Estimates for ideal, clean interfaces

* Zr(101̄1) (P6₃/mmc) on CsF(110) (Fm3̄m): ML-predicted r2SCAN+rVV10 (remark: this method failed a lab check: work of separation) work of separation 1.24 J/m²
* PbBrF(001) (P4/nmm) on SiSe₂(110) (Ibam): ML-predicted r2SCAN+rVV10 work of separation 0.15 J/m²
* In(101) (I4/mmm) on ZnO₂H₂(010) (P2₁2₁2₁): ML-predicted r2SCAN+rVV10 (remark: this method failed a lab check: work of separation) work of separation 0.92 J/m²
* Ni₃P(110) (I4̄) on SrMg₂Bi₂(0001) (P3̄m1): ML-predicted r2SCAN+rVV10 (remark: this method failed a lab check: work of separation) work of separation 1.49 J/m²
* Zr(0001) on GaPO4(01−12) (berlinite structure): ML-predicted r2SCAN+rVV10 (remark: this method failed a lab check: a work of adhesion's change between two substrates) work of separation 2.51 J/m²
* BaTe(100) (Fm3̄m) on Ca₂Sn(100) (Pnma): ML-predicted r2SCAN+rVV10 work of separation 0.83 J/m²
* Cmcm Ta3N5(001) on Pnnm OsP2(010): ML-predicted r2SCAN+rVV10 work of separation 1.87 J/m²
* Mo(110)–α-silicon nitride-structured Si₃N₄(101̄0) interface: ML-predicted r2SCAN+rVV10 (remark: this method failed its lab check) work of separation 3.26 J/m²
* MnAl(001) (P4/mmm) on TmMg(100) (Pm3̄m): ML-predicted r2SCAN+rVV10 work of separation 2.8 J/m²
* Ba₂Nb₅O₉(001) (P4/mmm) on YCuO₂(112̄0) (P6₃/mmc): ML-predicted r2SCAN+rVV10 (remark: this method failed a lab check: work of separation) work of separation 1.55 J/m²
* Hf₂Si(211) (I4/mcm) on LaBi(100) (Fm3̄m): ML-predicted r2SCAN+rVV10 work of separation 1.78 J/m²
* TiSe(101̄0) (P6₃/mmc) on LaSb(100) (Fm3̄m): ML-predicted r2SCAN+rVV10 work of separation 0.83 J/m²
* P-3m1 TiS2(0001) on Fd-3m C(111): ML-predicted r2SCAN+rVV10 work of separation 1.46 J/m²
* LuS(100) (Fm3̄m) on ThRh₃(100) (Pm3̄m): ML-predicted r2SCAN+rVV10 work of separation 3.28 J/m²
* Ti₂N(110) (P4₂/mnm) on TaP(001) (I4₁md): ML-predicted r2SCAN+rVV10 work of separation 4.34 J/m²
* Cu₂ZnSnS₄(100) (I4̄) on MgIn₂S₄(100) (Fd3̄m): ML-predicted r2SCAN+rVV10 work of separation 1.01 J/m²
* SrHg(100) (Pm3̄m) on Ar(110) (Fm3̄m): ML-predicted r2SCAN+rVV10 (remark: this method failed a lab check: work of separation) work of separation 0.12 J/m²
* Al3Sc(111) on Ti5Si3(10−10) (Mn5Si3 structure): ML-predicted r2SCAN+rVV10 (remark: this method has passed no lab check, and failed one on pairs that react) work of separation 2.75 J/m²
* Ba(110)–corundum-structured Al₂O₃(011̄2) interface: ML-predicted r2SCAN+rVV10 (remark: this method failed a lab check: a work of adhesion's change between two substrates) work of separation 0.94 J/m²
* NaCl(100) (Fm3̄m) on Mg₃Sb₂(0001) (P3̄m1): ML-predicted r2SCAN+rVV10 work of separation 0.48 J/m²
* B(101̄1) (R3̄m) on Bi₂Te₃(0001) (R3̄m): ML-predicted r2SCAN+rVV10 work of separation 1.49 J/m²
* TaSi₂(101̄1) (P6₄22) on GaN(110) (F4̄3m): ML-predicted r2SCAN+rVV10 (remark: this method failed a lab check: work of separation) work of separation 2.31 J/m²
* MnAl(001) (P4/mmm) on LaCuOSe(101) (P4/nmm): ML-predicted r2SCAN+rVV10 (remark: this method failed a lab check: work of separation) work of separation 1.73 J/m²
* Fm-3m Rh(111) on R-3m La2GeI2(0001): ML-predicted r2SCAN+rVV10 (remark: this method failed a lab check: work of separation) work of separation 0.52 J/m²